Predictions of a model fitted to DFT for real and hypothetical materials (not simulated directly):

When an amorphous SiO₂–HfO₂ dielectric stack incorporating a layer of Sn–Mg–O with cation fractions of 50% Sn and 50% Mg is calculated with ML-DFT (r2SCAN) (remark: a learned potential made the glass; this method failed a lab check; the HfO2 is largely crystalline), the ΔV_th is -0.170 V.
When the (131) face of monoclinic Mn-Pd-Pt compound MnPd₆Pt₂ (space group C2/m) is calculated with an ML model of the study of adsorption in HSE06 (starting from r2SCAN's structures), the sulfur adsorption energy calculated with the HSE06 hybrid functional is -1.84 eV.
We ran ML-DFT (r2SCAN) on amorphous Fe70B22Ni8 (remark: a learned potential made the glass; the modulus is about 15% above a fully relaxed glass's) and found that its E is 177 GPa.
We ran ML-r2SCAN+rVV10 with HSE06 band edges on a Se monovacancy in rhombohedral thallium lutetium selenide (TlLuSe₂) (space group R3̄m) (in the growth that favours it most) (remark: further charges may be stable) and found that its defect formation enthalpy with the Fermi energy at midgap is 2.72 eV.
We ran ML-r2SCAN+U on monoclinic erbium manganese oxide (Er₆Mn₅O₁₈) (space group P2₁/c) and found that its modulus of rigidity (G) is 90 GPa.
We ran ML-DFT (r2SCAN) on the (101̄0) face of hexagonal Hf-Sc-Bi compound Hf₆ScBi₂ (space group P6̄2m) and found that its surface formation energy is 1.31 J/m^2.
When glassy Se-Si-As (31 at.% Si and 23 at.% As, balance Se) is calculated with an ML model of a learned potential, the mass density (ρ) is 3.37 g/cm³.
We ran ML-DFT (r2SCAN) on the Al_Ta–Ta_Al double antisite in rhombohedral La-Sc-Ta-Al compound LaSc₃Ta₂Al₁₀ (space group R3̄) (charge: 0) and found that its antisite pair formation energy (nearby sites) is 1.40 eV.
We ran ML-DFT-LDA on Mn2AlB2 (space group Cmmm) and found that its formation energy is -0.56 eV/atom.
When trigonal rubidium potassium lithium bromide (Rb₃KLi₂Br₆) (space group P3̄m1) is calculated with ML-DFT (r2SCAN), the electron band mass is 0.41 mₑ.
When the crystalline NbRe–SiO₂ interface is calculated with ML-DFT (r2SCAN) (remark: a learned potential made the glass; this method failed a lab check), the effective work function of the metal on the dielectric is 4.11 eV.
When In0.75Ga0.25As0.8125Sb0.1875/CdSe on GaSb(001) is calculated with ML-HSE06 with spin–orbit coupling (remark: this method failed a lab check), the barrier height for holes going from In₀.₇₅Ga₀.₂₅As₀.₈₁₂₅Sb₀.₁₈₇₅ to CdSe is 0.98 eV.
We ran ML-DFT (r2SCAN) on TiZnHg3F8 (space group Fm-3m) (remark: without LO-TO splitting) and found that its highest-frequency Γ mode without LO–TO splitting is 587 1/cm.
When orthorhombic Ru₂SmCP (space group Cmcm) is calculated with ML-DFT (r2SCAN), the plasma frequency is 3.19 eV.
When the (101) face of monoclinic C₂H₅FeN₂O₂S (space group P2₁/c) (from the bulk band edges) is calculated with ML-DFT (r2SCAN), the valence band maximum below the vacuum level is 5.78 eV.
When C12H7F4Np2NO (space group P-1) is calculated with ML-r2SCAN+rVV10, the formation energy is -0.83 eV/atom.
We ran ML-DFT (r2SCAN) on MnCo2In8 (space group P2) and found that its plasma frequency is 2.35 eV.
We ran ML-r2SCAN+rVV10 on monoclinic C₅H₆S₄ (space group C2/c) and found that its hole effective mass m_h* is 4.9 mₑ.
We ran ML-r2SCAN+rVV10 on K2Sr2US6 (space group C2/m) and found that its hole effective mass m_h* is 2.65 mₑ.
When the (110) surface of Sr5Ga2Sb6 (space group Pbam) (from the bulk band edges) is calculated with ML-r2SCAN+rVV10, the valence band maximum below the vacuum level is 3.75 eV.
When tetragonal lanthanum boride (LaB₂) (space group I4/mmm) is calculated with ML-DFT (r2SCAN), the average linear thermal expansion coefficient at 300 K is 7.8 10⁻⁶/K.
When tetragonal Nb-V-Mn compound Nb₄V₃Mn (space group P4/mmm) is calculated with ML-DFT (r2SCAN), the predicted bandgap is 0.00 eV.
We ran ML-r2SCAN+rVV10 on orthorhombic HgBe₂Ba₃Ge₃Se₈S₄ (space group Ama2) and found that its hole effective mass m_h* is 1.69 mₑ.
We ran ML-r2SCAN+rVV10 on glassy (B₀.₈₆Al₀.₁₄)₂O₃ (remark: a learned potential made the glass) and found that its E is 37.7 GPa.
We ran ML-hybrid DFT (HSE06) on CsBaLuSO2 (space group Cm) and found that its predicted bandgap is 3.77 eV.
When N-terminated diamond(001) covered by YC₂ is calculated with ML-DFT (r2SCAN), the interfacial energy per unit area (γ_int) is 2.17 J/m^2.
When La–Hf–Zr–Al–O glass (15.3 at.% La, 12.8 at.% Hf, 5.1 at.% Zr, 3.3 at.% Al and 63.6 at.% O) is calculated with ML-r2SCAN+rVV10 (remark: a learned potential made the glass), the mass density (ρ) is 6.98 g/cm³.
When Pmc2₁ ScAlN₂(110) [wurtzite (10-10)] on top of P6₃/mmc BN(0001) is calculated with ML-r2SCAN+rVV10 with HSE06 band edges, the barrier height for holes going from ScAlN₂ to BN is 1.32 eV.
When amorphous Si6Te44S50 is calculated with ML-r2SCAN+rVV10 (remark: a learned potential made the glass), the E_form is -0.02 eV/atom.
We ran ML-r2SCAN on a learned potential's paths on Sb hopping between interstitial positions in orthorhombic zirconium rhodium antimonide (ZrRhSb) (space group Pnma) (path: the easiest) and found that its E_m is 0.96 eV.
When NbIr on F-terminated diamond(111) is calculated with ML-DFT (r2SCAN), the interfacial energy per unit area (γ_int) is -2.93 J/m^2.
We ran ML-HSE06 with spin–orbit coupling on In₀.₁₂₅Ga₀.₈₇₅As/Al₀.₁₈₇₅Ga₀.₈₁₂₅As₀.₈₇₅P₀.₁₂₅, strained to GaAs (001) (remark: this method failed a lab check) and found that its barrier height for electrons going from In₀.₁₂₅Ga₀.₈₇₅As to Al₀.₁₈₇₅Ga₀.₈₁₂₅As₀.₈₇₅P₀.₁₂₅ is 0.34 eV.